A fitted model's guesses for real and hypothetical materials.

ML-r²SCAN+rVV10 predicts that Sr11Sb10 [I4/mmm] (remark: without LO-TO splitting) has a top zone-centre optical mode of 187 cm⁻¹. ML-r²SCAN+U predicts that LaCuOTe [P4/nmm] (remark: without LO-TO splitting) has a top zone-centre optical mode of 412 cm⁻¹. ML-r²SCAN predicts that SnGa2Sr6 [#71] (remark: without LO-TO splitting) has a top zone-centre optical mode of 170 cm⁻¹. ML-r²SCAN gives Sb21C2N [Cm] (remark: without LO-TO splitting) a top zone-centre optical mode of 1329 cm⁻¹. ML-r²SCAN+U predicts that CoNiCaF6 [#102] (remark: without LO-TO splitting) has a top zone-centre optical mode of 511 cm⁻¹. ML-r²SCAN predicts that SrTa2O4 [Pbcm] (remark: without LO-TO splitting) has a top zone-centre optical mode of 717 cm⁻¹. ML-r²SCAN gives Rh2CaSr2 [#71] (remark: without LO-TO splitting) a top zone-centre optical mode of 200 cm⁻¹. ML-r²SCAN predicts that Bi4Y3Sb3Se15 [#74] (remark: without LO-TO splitting) has a top zone-centre optical mode of 217 cm⁻¹. ML-r²SCAN predicts that ordered Ta0.5Nb0.5V3Cl3F12 [#16] (remark: without LO-TO splitting) has a top zone-centre optical mode of 730 cm⁻¹. ML-r²SCAN predicts that Lu2B4O9 [C2] (remark: without LO-TO splitting) has a top zone-centre optical mode of 1378 cm⁻¹. ML-r²SCAN gives InMg2SbN4 [#31] (remark: without LO-TO splitting) a top zone-centre optical mode of 700 cm⁻¹. ML-r²SCAN+rVV10 predicts that VTi7Li5S16 [#12] (remark: without LO-TO splitting) has a top zone-centre optical mode of 409 cm⁻¹. ML-r²SCAN+U gives Ca2CoO4 [P63cm] (remark: without LO-TO splitting) a top zone-centre optical mode of 702 cm⁻¹. ML-r²SCAN+U predicts that BaNiSi4O10 [P4/ncc] (remark: without LO-TO splitting) has a top zone-centre optical mode of 1232 cm⁻¹. ML-r²SCAN+U predicts that RuCo2BaO5 [#25] (remark: without LO-TO splitting) has a top zone-centre optical mode of 686 cm⁻¹. ML-HSE06 predicts that Zn4Ac10Ca6O25 [#2] (remark: without LO-TO splitting) has a top zone-centre optical mode of 615 cm⁻¹. ML-r²SCAN gives YNbN2 [P63/mmc] (remark: without LO-TO splitting) a top zone-centre optical mode of 657 cm⁻¹. ML-r²SCAN gives ordered Na1.5Li0.5ZrS3 [#12] (remark: without LO-TO splitting) a top zone-centre optical mode of 338 cm⁻¹. ML-r²SCAN predicts that Cu4Si3GeS4 [Pmn21] (remark: without LO-TO splitting) has a top zone-centre optical mode of 519 cm⁻¹. ML-r²SCAN predicts that Ca3SbBO3 [#194] (remark: without LO-TO splitting) has a top zone-centre optical mode of 1280 cm⁻¹. ML-r²SCAN gives Sr2TiGeO6 [Cmcm] (remark: without LO-TO splitting) a top zone-centre optical mode of 832 cm⁻¹. ML-r²SCAN+U gives La4Co3Mo4O18 [I41/amd] (remark: without LO-TO splitting) a top zone-centre optical mode of 766 cm⁻¹. ML-r²SCAN+rVV10 gives UBa2RbS5 [#71] (remark: without LO-TO splitting) a top zone-centre optical mode of 364 cm⁻¹. ML-r²SCAN gives Tl4Be3Sc4MgS12 [#65] (remark: without LO-TO splitting) a top zone-centre optical mode of 566 cm⁻¹.